Predictions of a model fitted to DFT for possibly hypothetical materials:

With ML-DFT (r2SCAN), we obtain for the ScAg4/GaAs(110) contact an interface energy of 0.32 J/m².
With an ML model of a dielectric-dependent hybrid+SOC, we obtain for a β-Al0.5Ga1.5O3/β-Al1.25Ga0.75O3 heterostructure, (001) orientation, at the in-plane lattice constant of β-Ga2O3 (remark: this method failed a lab check) an electron barrier from the first layer into the second of 0.72 eV.
With ML-r2SCAN+D3, we obtain for amorphous As34Te66 (remark: a learned potential made the glass) an estimated gap without tail states of 0.94 eV.
With ML-DFT (r2SCAN), we obtain for Ag2CdSnSe2S2 [Fmm2, #42] (T = 300 K) an isotopically pure lattice thermal conductivity of 0.65 W/(m K).
Calculations on Ga4Se3 [Pnnm, #58] with ML-hybrid DFT (HSE06) yield an estimated band gap of 1.03 eV.
Calculations on As2TeS2 [Cm] with ML-hybrid DFT (HSE06) yield an estimated band gap of 1.31 eV.
With ML-DFT (r2SCAN), we obtain for ZrCu4Zn [F-43m] a plasma frequency of 2.08 eV.
With an ML model of a dielectric-dependent hybrid+SOC, we obtain for a Ba0.5Pb0.5Hf0.25Sn0.75O3/SrHf0.25Sn0.75O3 heterostructure, (001) orientation, at the in-plane lattice constant of Ba0.5Pb0.5HfO3 (remark: this method failed a lab check) an electron barrier from the first layer into the second of 0.23 eV.
Calculations on the (110) surface of Lu5Si4 [P2_1/c, #14] with ML-DFT (r2SCAN) yield a surface energy of 1.39 J/m2.
Calculations on YTaO4(001) (P2/c) grown on CuBSe2(101) (I-42d), lattice match 2 with ML-r2SCAN+rVV10 (remark: this method failed a lab check) yield a work of separation of 0.69 J/m².
Calculations on Ti8C5(01-12) (R-3m) grown on BaTiO3(11-20) (R3m) with ML-r2SCAN+rVV10 (remark: this method failed a lab check) yield a work of separation of 1.97 J/m².
With ML-r2SCAN with hybrid band edges, we obtain for amorphous Si1O0.8N0.8 on GaN (remark: a learned potential made the glass; this method failed a lab check) an electron barrier of 3.03 eV.